Mg4Cr3NiAgRh9 (P4/mmm) | ML-r2SCAN+rVV10 | B0: 172 GPa
K5Br4I (I4/m) | ML-r2SCAN+rVV10 | B0: 16.5 GPa
CsSrI3 (Pnma) | ML-r2SCAN | B0: 12.7 GPa
Li6Ba8Ca2NF23 (Imm2) | ML-r2SCAN | B0: 69 GPa